Estimates, from a fitted model

For each compound: ML-estimated electronic dielectric constant; ML-estimated forbidden gap [electron volts]; ML-estimated thermal conductivity k [W/(m K)]; ML-estimated highest zone-centre phonon frequency [cm⁻¹]; ML-estimated enthalpy of formation [eV/atom]
ZnHg2P2: 15 0.76 1.7 341 -0.08
Er2CuO4: 5.7 1.67 6.2 597 -3.05
YCu2HgO4 (I-4, #82): 5.7 1.58 2.8 635 -1.62
SnP2Se6 (R3, #146): 9 1.64 1.4 437 -0.21
NBr3 (P63, #173): 4.5 2.78 1.3 798 0.18
Rb6Na2CuSiO7: 2.8 2.13 0.9 845 -1.81
CdBr: 4.7 2.69 1.1 184 -0.80
Pb3BaNb2O9: 5.5 3.32 1.2 811 -2.31
Zr0.9Lu0.1O1.9 (Fm-3m, #225): 4.9 5.15 2.9 747 -3.81
Sb2Co2Se2O3: 8 1.37 2.3 571 -0.92
Ta3TiI10: 6.6 0.67 0.74 278 -0.60
Fe2Cl3: 3.6 3.50 1.9 330 -1.06
RbAuSi2N2: 5.4 2.17 3.9 1092 -0.61
Ga0.03In0.97P: 9 1.41 26 329 -0.35
manganese monofluoride: 3.5 4.07 5.6 323 -2.09
nickel stannate: 4.1 2.75 10 672 -1.67
K3Ga2F9 (P63cm, #185): 2.0 8.31 2.7 591 -3.08
Cu0.69Ca0.31F2 (P21/c, #14): 2.2 4.13 2.4 567 -2.62
LaIn3CoS7: 6.9 1.30 1.0 357 -1.05
CaTi4Ni3O12: 5.6 2.25 2.9 773 -2.71
SeO: 4.5 3.07 3.7 676 -0.55
Cs2InGa3S7: 4.3 3.24 0.9 431 -1.14
RbAlS2: 3.5 4.57 1.7 507 -1.57
Mn2Al3C8N15: 3.3 4.19 6.2 2161 -0.33
BiSbSO2: 9 1.62 1.1 539 -1.04
SnBr1.9F0.1 (Pnma, #62): 5.4 3.24 0.57 223 -0.92
Al0.28In0.04Mn0.034Ga0.646N: 4.9 3.33 17 757 -0.92
LiNbSiO5: 3.7 4.42 3.3 1080 -2.93
Sr2MgSbN: 8 1.06 2.0 413 -1.00
Ba2VFeS6: 6.6 0.86 1.1 461 -1.47
ZnBr2O6: 3.3 4.87 1.7 880 -0.36
Rb0.85Cs0.15Cl: 2.2 8.10 1.3 136 -2.25